Estimates, from a fitted model

The ML-estimated linear thermal expansion coefficient associated with MoSrS3 is 13 10⁻⁶/K.
The ML-estimated linear thermal expansion coefficient associated with Yb2Hf2O6.3B0.7 is 8.0 10⁻⁶/K.
The ML-estimated linear thermal expansion coefficient associated with Ti3SiO8 is 6.4 10⁻⁶/K.
The ML-estimated linear thermal expansion coefficient associated with LuV0.01As0.99O4 is 5.0 10⁻⁶/K.